Surrogate-model predictions

According to ML-predicted r2SCAN+rVV10, Mo$_3$Te$_4$ (10$\bar{1}$1) [R$\bar{3}$] deposited on B (01$\bar{1}$2) [R$\bar{3}$m] (remark: this method failed a lab check: work of separation) has an ideal work of separation of 1.84 J/m^2. According to ML-predicted r2SCAN+rVV10, VH$_2$ (111) [Fm$\bar{3}$m] deposited on Fe (100) [Im$\bar{3}$m] has an ideal work of separation of 3.65 J/m^2. At the ML-predicted r2SCAN+rVV10 level, a hexagonal Hf5Si3 (10-10)/orthorhombic LaCrO3 (100) junction (remark: this method failed a lab check: work of separation) shows an ideal work of separation of 3.52 J/m^2. According to ML-predicted r2SCAN+rVV10, a film of Ru (0001) on Ta-terminated Ta$_2$N (10$\bar{1}$1) (ε-Fe2N type) (remark: this method has passed no lab check, and failed one on pairs that react) has an ideal work of separation of 5.41 J/m^2. At the ML-predicted r2SCAN+rVV10 level, a film of CuPd (110) on SrSnO$_3$ (001) (orthorhombic perovskite type) (remark: this method failed a lab check: a work of adhesion's change between two substrates) shows an ideal work of separation of 1.51 J/m^2. At the ML-predicted r2SCAN+rVV10 level, RbDyO$_2$ (0001) [R$\bar{3}$m] deposited on Pb$_3$O$_4$ (110) [Pbam] shows an ideal work of separation of 0.71 J/m^2. According to ML-predicted r2SCAN+rVV10, TiNiSn (110) [F$\bar{4}$3m] deposited on ZrO$_2$ (100) [P4$_2$/nmc] has an ideal work of separation of 1.74 J/m^2. At the ML-predicted r2SCAN+rVV10 level, VRh$_3$ (110) [Pm$\bar{3}$m] deposited on AlNbO$_4$ (110) [C2/m] (remark: this method failed a lab check: work of separation) shows an ideal work of separation of 1.99 J/m^2. According to ML-predicted r2SCAN+rVV10, Pm-3m TmIn3(110) on P63/mcm Zr5Ge3(10-10) has an ideal work of separation of 2.75 J/m^2. At the ML-predicted r2SCAN+rVV10 level, LiH (100) [Fm$\bar{3}$m] deposited on Cu$_2$CdSiTe$_4$ (001) [I$\bar{4}$2m] shows an ideal work of separation of 0.57 J/m^2. At the ML-predicted r2SCAN+rVV10 level, Co (100) [Fm$\bar{3}$m] deposited on MoTe$_2$ (0001) [P6$_3$/mmc] (remark: this method failed a lab check: work of separation) shows an ideal work of separation of 1.22 J/m^2. According to ML-predicted r2SCAN+rVV10, TiN(001) on WO2(100) (tugarinovite structure) (remark: this method has passed no lab check, and failed one on pairs that react) has an ideal work of separation of 1.73 J/m^2.